Values estimated by a neural network for possibly hypothetical materials.

Crystal	Theory	Remark	CBO (second layer relative to the first layer) [eV]
interface of ZnxMg1−xS (x = 0.125) with In0.1875Ga0.8125As0.5625P0.4375 on AlAs0.375Sb0.625(001)	ML-HSE06 + SOC	this method failed a lab check	-0.77
interface of AlP1−xSbx (x = 0.3125) with Zn0.75Cd0.25S0.375Se0.625 on InP(001)	ML-HSE06 + SOC	this method failed a lab check	-0.16
In0.0625Al0.8125Ga0.125P/AlP on Sn(110)	ML-HSE06 + SOC	this method failed a lab check	-0.03
interface of InP1−xSbx (x = 0.375) with In0.1875Al0.125Ga0.6875Sb on In0.875Al0.125As(001)	ML-HSE06 + SOC	this method failed a lab check	0.58
interface of In0.375Al0.625As0.4375Sb0.5625 with InP on ZnSe0.5Te0.5(001)	ML-HSE06 + SOC	this method failed a lab check	-0.64
In0.4375Ga0.5625As/In0.625Al0.375As0.875P0.125 on In0.82Al0.18As(001)	ML-HSE06 + SOC	this method failed a lab check	0.42
Ge/GaSb on InP(001)	ML-HSE06 + SOC	this method failed a lab check	0.65
In0.0625Ga0.9375N/In0.25Ga0.75N on Al0.5Ga0.5N(0001)	ML-HSE06 + SOC	this method failed a lab check	-0.52
interface of ZnxMg1−xSe (x = 0.25) with GaAs on InP(110)	ML-HSE06 + SOC	this method failed a lab check	-0.77
interface of AlAs1−xPx (x = 0.125) with AlxGa1−xAs (x = 0.8125) on GaP(001)	ML-HSE06 + SOC	this method failed a lab check	0.11
interface of GaAs with InxAl1−xAs (x = 0.3125) on AlAs0.625Sb0.375(110)	ML-HSE06 + SOC	this method failed a lab check	0.66
interface of In0.375Al0.25Ga0.375As with InP on InAs(110)	ML-HSE06 + SOC	this method failed a lab check	0.15
interface of InxAl1−xAs (x = 0.125) with Hg0.6875Zn0.3125S0.75Se0.25 on InP(001)	ML-HSE06 + SOC	this method failed a lab check	-1.22
interface of In0.625Al0.1875Ga0.1875As with GaAs1−xSbx (x = 0.375) on GaAs(001)	ML-HSE06 + SOC	this method failed a lab check	0.38
AlAs0.5625P0.4375/In0.4375Al0.5Ga0.0625P on GaAs(001)	ML-HSE06 + SOC	this method failed a lab check	0.19
interface of Si0.46875Ge0.40625Sn0.125 with AlxGa1−xAs (x = 0.8125) on Ge(110)	ML-HSE06 + SOC	this method failed a lab check	0.27
interface of In0.625Al0.0625Ga0.3125As with In0.75Al0.25As0.9375Sb0.0625 on InP(001)	ML-HSE06 + SOC	this method failed a lab check	0.17
Hg0.0625Cd0.375Mg0.5625S/Zn0.5Cd0.5S on Cd0.4375Mg0.5625S(001)	ML-HSE06 + SOC	this method failed a lab check	-0.13
interface of AlxGa1−xP (x = 0.375) with InxAl1−xP (x = 0.375) on In0.625Al0.375As(001)	ML-HSE06 + SOC	this method failed a lab check	0.18
In0.3125Ga0.6875As0.5625Sb0.4375/Al0.4375Ga0.5625As0.9375Sb0.0625 on In0.375Al0.625As(001)	ML-HSE06 + SOC	this method failed a lab check	0.35
In0.125Al0.875P/Al0.1875Ga0.8125P0.875Sb0.125 on GaAs0.25P0.75(110)	ML-HSE06 + SOC	this method failed a lab check	0.35
interface of ZnSe1−xTex (x = 0.5) with Ge on InP(110)	ML-HSE06 + SOC	this method failed a lab check	-0.80
interface of In0.0625Al0.625Ga0.3125Sb with Al0.625Ga0.375As0.0625Sb0.9375 on Al0.5625Ga0.4375Sb(001)	ML-HSE06 + SOC	this method failed a lab check	-0.04
interface of Si0.34375Ge0.5625Sn0.09375 with Si1−xGex (x = 0.25) on Si0.75Ge0.25(001)	ML-HSE06 + SOC	this method failed a lab check	-0.13
AlAs0.5625P0.4375/In0.1875Al0.375Ga0.4375P on GaAs0.5P0.5(110)	ML-HSE06 + SOC	this method failed a lab check	0.27
interface of InxGa1−xAs (x = 0.8125) with ZnTe on GaSb(001)	ML-HSE06 + SOC	this method failed a lab check	1.54
Al0.375Ga0.625As/In0.375Al0.625As on InAs0.4375P0.5625(110)	ML-HSE06 + SOC	this method failed a lab check	0.26
interface of InxGa1−xAs (x = 0.0625) with In0.4375Al0.5625As0.375P0.625 on AlAs0.5625P0.4375(001)	ML-HSE06 + SOC	this method failed a lab check	0.08
interface of Si1−xGex (x = 0.15625) with Si1−xGex (x = 0.40625) on Si0.75Ge0.25(110)	ML-HSE06 + SOC	this method failed a lab check	0.12
interface of AlxGa1−xSb (x = 0.8125) with MgS on InP0.8125Sb0.1875(001)	ML-HSE06 + SOC	this method failed a lab check	-0.15
interface of AlAs with In0.8125Ga0.1875As0.0625P0.9375 on Ge(001)	ML-HSE06 + SOC	this method failed a lab check	-0.23
interface of ZnS1−xSex (x = 0.875) with In0.4375Al0.125Ga0.4375P on GaAs(001)	ML-HSE06 + SOC	this method failed a lab check	0.16